Rough figures, taken from calculations and perturbed at random

With approximate HSE06, we obtain for a complex of Nb on the Hf site and S on the O site in baddeleyite-type HfO2 (remark: a level of Nb_Hf–S_O may be missing) a thermodynamic +5/+3 level above the valence band of 1.04 eV.